{"formula": "Ba4MgSi2N6", "sg": "Fddd", "xc": "ML-r2SCAN", "vib. free energy (50 K) [meV atom⁻¹]": 63.7}
{"formula": "Y2ScZn5Ir2Pt2", "sg": "Cmm2", "xc": "ML-r2SCAN", "small-sphere absorption in water over the 400–700 nm range [μm²/μm³]": 17.4}
{"formula": "Ca4SrCu", "sg": "C2/c", "xc": "ML-r2SCAN", "CIELAB lightness L*": 88.4}
{"formula": "hexagonal tungsten diboride (0001) on top of tetragonal molybdenum dioxide (001)", "xc": "ML-r2SCAN+rVV10", "contact potential difference [eV]": 0.61}